Machine-learning estimates, not calculations

[ML-r2SCAN+rVV10] film of β′-TaRu(111) on tetragonal AgGaSe₂(110) (remark: this method failed a lab check: work of separation): W_sep = 2.54 J m⁻²
[ML-r2SCAN+rVV10] P6322 Ni3N(10-11) on I4/mmm Rb2HgO2(001) (remark: this method failed a lab check: work of separation): W_sep = 0.49 J m⁻²
[ML-r2SCAN+rVV10] P63/mmc Ti2AlC(0001) on I41/a SrZnF4(001) (remark: this method failed a lab check: work of separation): W_sep = 2.57 J m⁻²
[ML-r2SCAN+rVV10] film of cubic Fe(100) on cubic SrS(100) (remark: this method failed a lab check: work of separation): W_sep = 0.86 J m⁻²
[ML-r2SCAN+rVV10] film of cubic LaNi₂(100) on cubic HoTl(110): W_sep = 2.35 J m⁻²
[ML-r2SCAN+rVV10] film of cubic PbTe(100) on cubic CsPbF₃(100): W_sep = 0.41 J m⁻²
[ML-r2SCAN+rVV10] film of rock-salt InTe(100) on cubic K₂PtCl₆(100) (remark: this method failed a lab check: work of separation): W_sep = 0.18 J m⁻²
[ML-r2SCAN+rVV10] film of hexagonal Mg(10-10) on hexagonal MnTe(0001) (remark: this method failed a lab check: work of separation): W_sep = 0.85 J m⁻²
[ML-r2SCAN+rVV10] film of Ca(001) on MgO(001) (rock salt type) (remark: this method failed a lab check: a work of adhesion's change between two substrates): W_sep = 0.3 J m⁻²
[ML-r2SCAN+rVV10] film of orthorhombic NiGe(101) on bcc Ta(111): W_sep = 4.33 J m⁻²
[ML-r2SCAN+rVV10] P63/mmc Ti2GaN(0001) on P63/mmc Er(10-11): W_sep = 3.25 J m⁻²
[ML-r2SCAN+rVV10] film of orthorhombic Pd₇Se₄(110) on α-Pa(101): W_sep = 4.13 J m⁻²
[ML-r2SCAN+rVV10] film of CaCu5-type YCo₅(11-21) on tetragonal CuAl₂(211): W_sep = 3.7 J m⁻²
[ML-r2SCAN+rVV10] film of cubic VN(100) on cubic InP(110) (remark: this method failed a lab check: work of separation): W_sep = 0.85 J m⁻²
[ML-r2SCAN+rVV10] film of fluorite-type PtIn₂(111) on zinc-blende ZnTe(111)B (remark: this method failed a lab check: work of separation): W_sep = 0.98 J m⁻²
[ML-r2SCAN+rVV10] Pm-3m SrMg(100) on P4/nmm LaOBr(001) (remark: this method failed a lab check: work of separation): W_sep = 0.4 J m⁻²